Approximate values from a learned model

formula & space group & functional & remark & result \\
\hline
monolayer PtS2 on Sc(10-10) & - & ML-r2SCAN+rVV10 with HSE06 band edges & this method failed a lab check & φBn 1.9 eV \\
V9Zn2Cu3Ni7Rh9 & Pm & ML-DFT-r2SCAN & - & G 85 GPa \\
Cs4FeMoO6 & C2 & ML-r2SCAN+U & - & predicted band gap 1.7 eV \\
Hg0.25Zn0.25Mg0.5S/Al0.75In0.25As0.5P0.5 heterojunction, strained to GaAs (110) & - & ML-HSE06 with spin–orbit coupling & this method failed a lab check & ΔEc (Al0.75In0.25As0.5P0.5 relative to Hg0.25Zn0.25Mg0.5S) 0.5 eV \\